Estimated by a model fitted to DFT

The As_Ga–Fe_Ga pair in gallium arsenide was studied in ML-HSE06 (remark: shallow levels aren't counted), where its transition level ε(2+/+) measured from the VBM equals 0.02 eV.

Within surrogate HSE06, the Ag_Hf–Mn_Hf pair in o-hafnium oxide (Pca21) (remark: shallow levels aren't counted) is found to have a transition level ε(+/0) measured from the VBM of 0.83 eV.

Within ML-HSE06, the Nb_Hf–Ta_Si pair in hafnon (hafnium silicate) (remark: shallow levels aren't counted) is found to have a transition level ε(-/2-) measured from the VBM of 6.12 eV.

The Cr_i–Cu_i pair in silicon was studied in ML-HSE06 (remark: shallow levels aren't counted), where its transition level ε(2+/+) measured from the VBM equals 0.35 eV.

Within ML-estimated HSE06, the Ti_Zr–Ti_Zr pair in monoclinic zirconia (remark: shallow levels aren't counted) is found to have an acceptor ionization energy (0/-) of 3.68 eV.

The Mo_Al–Co_i pair in aluminum nitride was studied in surrogate HSE06 (remark: shallow levels aren't counted), where its transition level ε(-/2-) measured from the VBM equals 5.21 eV.

Within estimated HSE06, the Al_Hf–Sr_Hf pair in HZO (Pc) (ordered alloy structure) (remark: shallow levels aren't counted) is found to have an acceptor ionization energy (0/-) of 1.03 eV.

The Mn_Ti–Cr_i pair in anatase titanium dioxide was studied in ML-estimated HSE06 (remark: shallow levels aren't counted), where its transition level ε(4+/3+) measured from the VBM equals 1.38 eV.

Within ML-HSE06, the Mg_Y–Zn_Y pair in bixbyite yttrium oxide (remark: shallow levels aren't counted) is found to have a transition level ε(2-/4-) measured from the VBM of 5.57 eV.

Ni on Ga's site next to Si on Ga's site in beta-Ga2O3 (C2/m) was studied in ML-predicted HSE06 (remark: shallow levels aren't counted), where its transition level ε(+/0) measured from the VBM equals 1.15 eV.

The F_O–Cl_i pair in α-alumina was studied in surrogate HSE06 (remark: shallow levels aren't counted), where its transition level ε(3+/2+) measured from the VBM equals 0.1 eV.

F on N's site next to interstitial Ni in wurtzite GaN (P63mc) was studied in ML-HSE06 (remark: shallow levels aren't counted), where its transition level ε(2+/0) measured from the VBM equals 2.47 eV.

Within estimated HSE06, Mg on Si's site next to Y on Si's site in α-quartz SiO2 (P3221) (remark: shallow levels aren't counted) is found to have a transition level ε(+/0) measured from the VBM of 0.94 eV.

Within ML-estimated HSE06, Ag on Sn's site next to Al on Sn's site in rutile SnO2 (P42/mnm) (remark: shallow levels aren't counted) is found to have a transition level ε(-/2-) measured from the VBM of 1.44 eV.

B on Al's site next to B on La's site in rhombohedral LaAlO3 (R-3c) was studied in ML-predicted HSE06 (remark: shallow levels aren't counted), where its transition level ε(3+/2+) measured from the VBM equals 0.26 eV.

Within ML-predicted HSE06, the Te_N–Va_N pair in beta-silicon nitride (remark: shallow levels aren't counted) is found to have a transition level ε(2-/3-) measured from the VBM of 5.64 eV.

Within ML-estimated HSE06, the Sn_W–Fe_i pair in 2H-tungsten disulfide (remark: shallow levels aren't counted) is found to have an acceptor ionization energy (0/-) of 1.12 eV.

As on Ge's site next to Ga on O's site in rutile GeO2 (P42/mnm) was studied in ML-HSE06 (remark: shallow levels aren't counted), where its transition level ε(2+/+) measured from the VBM equals 1.79 eV.

The Ge_Si–H_i pair in 3C-silicon carbide was studied in ML-HSE06 (remark: shallow levels aren't counted), where its transition level ε(+/-) measured from the VBM equals 1.85 eV.

The Re_Si–Va_O pair in sinoite (disilicon dinitride oxide) was studied in surrogate HSE06 (remark: shallow levels aren't counted), where its transition level ε(2-/3-) measured from the VBM equals 6.47 eV.

Within ML-estimated HSE06, the Fe_In–F_i pair in bixbyite indium oxide (remark: shallow levels aren't counted) is found to have an acceptor ionization energy (0/-) of 1.26 eV.

Within ML-estimated HSE06, the Mn_La–P_O pair in hexagonal lanthanum oxide (remark: shallow levels aren't counted) is found to have a transition level ε(7+/5+) measured from the VBM of 1.34 eV.

The P_Mg–Zn_Mg pair in magnesium oxide was studied in estimated HSE06 (remark: shallow levels aren't counted), where its transition level ε(+/-) measured from the VBM equals 5.17 eV.

The N_C–Fe_i pair in cubic diamond (carbon) was studied in ML-HSE06 (remark: shallow levels aren't counted), where its transition level ε(+/0) measured from the VBM equals 3.21 eV.